A fitted model's guesses for possibly hypothetical materials.

ML-HSE06+D3 run on BiPtTiPd₆ (I4̄, no. 82) finished: estimated VBM–CBM gap = 0.0 eV
ML-HSE06 run on PdCrO₄ (Cmcm, no. 63) finished: estimated VBM–CBM gap = 1.8 eV
ML-HSE06 run on Sr₂CuReN₄ (P2₁/m, no. 11) finished: estimated VBM–CBM gap = 2.1 eV
ML-HSE06 run on Ho3In2Se7 (P3) (remark: 4f levels left out) finished: estimated VBM–CBM gap = 1.0 eV
ML-HSE06 run on Sn₆Te₅Se (C2/m, no. 12) finished: estimated VBM–CBM gap = 0.0 eV
ML-GW (G₀W₀@r²SCAN) run on Bi10Se9S6 (R-3m) finished: estimated VBM–CBM gap = 0.8 eV
ML-HSE06 run on Cs₅Rb₁₀Hg₂Pd₃F₂₅ (I4₁/amd, no. 141) finished: estimated VBM–CBM gap = 3.7 eV
ML-DD-r²SCANH with spin-orbit coupling run on Zn₇CrSi₇Ag₁₅S₃₀ (P1̄, no. 2) finished: estimated VBM–CBM gap = 2.2 eV
ML-HSE06 run on Ir₂Ru₃O₁₂ (Pmn2₁, no. 31) finished: estimated VBM–CBM gap = 0.0 eV
ML-HSE06 run on Ca₂Mg₂(HfN₂)N₂ (P6₃/mmc, no. 194) finished: estimated VBM–CBM gap = 1.9 eV
ML-DD-RSH-CAM with spin-orbit coupling run on ScOF (R3̄m, no. 166) finished: estimated VBM–CBM gap = 8.2 eV
ML-G0W0 with spin-orbit coupling run on YAl₂ThO₅N (Pmc2₁, no. 26) finished: estimated VBM–CBM gap = 5.1 eV